# Learned estimates of DFT results for possibly hypothetical materials (not calculations)

crystal & symmetry & functional & absorption of a small sphere in water (700 to 1350 nm) [μm²/μm³] \\
\hline
hexagonal YHfPd4Ga2 & P-6m2 & ML-r2SCAN meta-GGA & 7.1 \\
Sc6Si2GeN & Fm-3m & ML-r2SCAN meta-GGA & 5.3 \\
orthorhombic Ca3Zn2Ge9 & Immm & ML-r2SCAN meta-GGA & 4.2 \\
Fe2Si15Ni & C2/m & ML-r2SCAN meta-GGA & 2.8 \\
tetragonal Mo2B & I4/mcm & ML-r2SCAN meta-GGA & 4.5 \\
monoclinic Pd5Dy2Zn4 & C2/m & ML-r2SCAN meta-GGA & 4.9 \\
tetragonal Ba3Ru2P4 & I4/mmm & ML-r2SCAN meta-GGA & 7.4 \\
hexagonal CaMg2Ga9 & P63/mmc & ML-r2SCAN meta-GGA & 1.7 \\
monoclinic SrCd3Pt & P21/m & ML-r2SCAN meta-GGA & 4.3 \\
Sr2RhRuZn6 & R-3m & ML-r2SCAN meta-GGA & 9 \\
tetragonal ordered CaPd2Ga1.5Al0.5 & P-4m2 & ML-r2SCAN meta-GGA & 3.5 \\
orthorhombic Ba2Pt5Si & Immm & ML-r2SCAN meta-GGA & 5.6 \\
tetragonal SrMgAgSn2 & P4/nmm & ML-r2SCAN meta-GGA & 9 \\
monoclinic NaCaAl2Pt4 & Pc & ML-r2SCAN+rVV10 & 5.1 \\
hexagonal La2Rh3C2 & P63/mmc & ML-r2SCAN meta-GGA & 5.1 \\
orthorhombic Mo2CoRh & Pmmm & ML-r2SCAN meta-GGA & 2.8 \\